These calculated values have been blurred a little, so none is exact.

This section concerns migration of the Sn interstitial in bulk 2H-tungsten diselenide (charge state +2) (remark: r2SCAN's barrier changed by -0.26 eV from the smaller supercell to the larger, so it may not be converged in the cell's size), whose migration energy for two-dimensional diffusion in the (0 0 1) plane in approximate DFT (r2SCAN) is 1.12 eV.
For the relative energy (Si site in the 3rd Si atomic layer vs. main interface site) for Te replacing Ge or Si at the interface between Ge and the Si(111) substrate (1.95×10¹⁴ cm⁻²), the approximate DFT (r2SCAN) value is 0.0 eV.
We consider F as an interstitial at the interface of In0.25Ga0.75As on GaAs(001) (1.56×10¹⁴ per cm²), for which the approximate hybrid DFT (HSE06) impurity energy difference (In0.25Ga0.75As bulk minus GaAs bulk) is about -0.3 eV.
Approximate DFT (r2SCAN) | the Li_Ga–N_O center in monoclinic gallium(III) oxide (remark: Li_Ga–N_O(+5) has rearranged away from the named sites; the host may rearrange around Li_Ga–N_O(+5); Li_Ga–N_O(+5) may not be converged) | metastable (5+/4+) CTL above the VBM | about 0.18 eV
When the N_O–Zr_In center in c-indium(III) oxide is treated with approximate DFT (r2SCAN), the minimum energy found with respect to the nearest pair for charge 0 and defect–defect distance 4.98 Å is about 0.29 eV.
The approximate PBE0 result for the complex binding energy (> 0 is attractive) for (S_O-O_i)•• from S_O•• + O_i× of the S_O–O_i center in monoclinic gallium(III) oxide (remark: S_O–O_i(+2) has rearranged away from the named sites) is about 2.8 eV.
Next is a Ba_Hf center in baddeleyite-type hafnia (remark: the host may rearrange around Ba_Hf(0)), where approximate hybrid DFT (HSE06) puts the (0/2-) CTL above the VBM at about 1.49 eV.
The predicted minimum energy found with respect to the nearest pair for charge -1 and defect–defect distance 4.52 Å for the B_Si–V_Si center in silicon, using approximate DFT (r2SCAN), is about 0.17 eV.
Approximate DFT (r2SCAN) E_m (3D, upper bound) for migration of the Co interstitial in rhombohedral LAO (charge state +1) (remark: At the highest saddle the closed shell isn't the lowest electronic state; If the spin changes on the way, to 2 unpaired electrons, the barrier in r2SCAN could be as low as 1.99 eV; If the spin changes on the way, to 2 unpaired electrons, the barrier in HSE06 could be as low as 1.74 eV): 3.47 eV.
